# Neural-network predictions for possibly hypothetical materials (not calculations)

Task: estimate the ML-r2SCAN+rVV10 result for the 1L-α-In2Se3 (octahedral In down)/Bi (0001) interface.
Answer: work of adhesion W_adh for rigid separation 0.35 J/m²